Surrogate-model predictions

film of α-Pt<sub>2</sub>Si(101) on zircon-type CaCrO<sub>4</sub>(110); ML-r2SCAN+rVV10 (remark: this method failed a lab check: work of separation); W<sub>sep</sub>: 0.64 J/m²
film of tetragonal HfSiS(001) on rhombohedral B(01-12); ML-r2SCAN+rVV10 (remark: this method failed a lab check: work of separation); W<sub>sep</sub>: 1.85 J/m²
Ta(110) on TaN(11−20) (ε-TaN structure); ML-r2SCAN+rVV10 (remark: this method has passed no lab check, and failed one on pairs that react); W<sub>sep</sub>: 4.21 J/m²
P-3m1 TiSe2(0001) on P6/mmm SrPd5(11-21); ML-r2SCAN+rVV10; W<sub>sep</sub>: 1.54 J/m²
Ta-terminated Ta<sub>2</sub>N(0001)/Rh(111) interface; ML-r2SCAN+rVV10 (remark: this method has passed no lab check, and failed one on pairs that react); W<sub>sep</sub>: 6.33 J/m²
film of orthorhombic Pd<sub>3</sub>S(001) on tetragonal CuGaSe<sub>2</sub>(101); ML-r2SCAN+rVV10 (remark: this method failed a lab check: work of separation); W<sub>sep</sub>: 1.35 J/m²
P63/mmc ZrNi3(10-10) on Cmcm TaB(010); ML-r2SCAN+rVV10; W<sub>sep</sub>: 5.38 J/m²
film of β′-TaRu(101) on trigonal Ta<sub>2</sub>C(0001); ML-r2SCAN+rVV10; W<sub>sep</sub>: 5.15 J/m²
F-43m InP(110) on R-3m Bi2GeTe4(0001); ML-r2SCAN+rVV10; W<sub>sep</sub>: 0.23 J/m²
film of cubic RbF(100) on rhombohedral NaInS<sub>2</sub>(10-14); ML-r2SCAN+rVV10; W<sub>sep</sub>: 0.47 J/m²
film of tetragonal W<sub>5</sub>Si<sub>3</sub>(101) on tetragonal TiAl(101); ML-r2SCAN+rVV10; W<sub>sep</sub>: 4.2 J/m²
P63/mmc AuSn(0001) on R-3m B(10-11); ML-r2SCAN+rVV10 (remark: this method failed a lab check: work of separation); W<sub>sep</sub>: 2.69 J/m²
Tl(0001) on ZrO2(110) (polar orthorhombic hafnia structure); ML-r2SCAN+rVV10 (remark: this method failed a lab check: a work of adhesion's change between two substrates); W<sub>sep</sub>: 0.64 J/m²
film of orthorhombic Ti<sub>9</sub>Se<sub>2</sub>(010) on orthorhombic Sr<sub>2</sub>Ge(100); ML-r2SCAN+rVV10 (remark: this method failed a lab check: work of separation); W<sub>sep</sub>: 1.13 J/m²
film of hexagonal C(0001) on tetragonal AgGaS<sub>2</sub>(110); ML-r2SCAN+rVV10 (remark: this method failed a lab check: work of separation); W<sub>sep</sub>: 0.23 J/m²
film of bcc Li(110) on tetragonal LuPO<sub>4</sub>(100); ML-r2SCAN+rVV10 (remark: this method failed a lab check: work of separation); W<sub>sep</sub>: 1.01 J/m²
VC(110)/Cu(001) interface; ML-r2SCAN+rVV10 (remark: this method has passed no lab check, and failed one on pairs that react); W<sub>sep</sub>: 3.77 J/m²
film of L12 HfIr<sub>3</sub>(111) on orthorhombic ScSi(001); ML-r2SCAN+rVV10; W<sub>sep</sub>: 4.1 J/m²
P6/mmm BaAg5(10-10) on Pnma PtSi(011); ML-r2SCAN+rVV10; W<sub>sep</sub>: 2.17 J/m²
film of hexagonal Ti(10-10) on cubic KCl(100); ML-r2SCAN+rVV10 (remark: this method failed a lab check: work of separation); W<sub>sep</sub>: 0.83 J/m²
film of cubic MgAg(100) on hexagonal NbN(10-10); ML-r2SCAN+rVV10; W<sub>sep</sub>: 2.23 J/m²
WB(112)/Pd(111) interface; ML-r2SCAN+rVV10 (remark: this method has passed no lab check, and failed one on pairs that react); W<sub>sep</sub>: 4.15 J/m²
film of tetragonal SrNb<sub>4</sub>O<sub>6</sub>(001) on cubic NiAl(110); ML-r2SCAN+rVV10; W<sub>sep</sub>: 1.5 J/m²
Tl(0001) on Ga2O3(11−20) (corundum structure); ML-r2SCAN+rVV10 (remark: this method failed a lab check: a work of adhesion's change between two substrates); W<sub>sep</sub>: 0.67 J/m²